Machine-learning estimates, not calculations

According to ML-predicted r2SCAN+rVV10, the YGa2(0001)/Pt3Ge2(001) interface has a separation work of 2.8 J/m2.
At the ML-predicted r2SCAN+rVV10 level, P63mc CdSe(0001)A on F-43m InP(111)B shows a separation work of 1.9 J/m2.
At the ML-predicted r2SCAN+rVV10 level, the Sr3SiO(100)/SrGd2O4(001) interface shows a separation work of 1.1 J/m2.
At the ML-predicted r2SCAN+rVV10 level, the Ti3O(10-11)/V3Sb(110) interface shows a separation work of 5.1 J/m2.
According to ML-predicted r2SCAN+rVV10, the ThRh3(100)/LaS(100) interface has a separation work of 3 J/m2.
According to ML-predicted r2SCAN+rVV10, the LiF(100)/TlSbTe2(11-20) interface has a separation work of 0.2 J/m2.
At the ML-predicted r2SCAN+rVV10 level, the Sr2Nb5O9(001)/Y5Ge3(10-10) interface shows a separation work of 2.3 J/m2.
According to ML-predicted r2SCAN+rVV10, the CuAu3(110)/ZrRh3(110) interface has a separation work of 4.2 J/m2.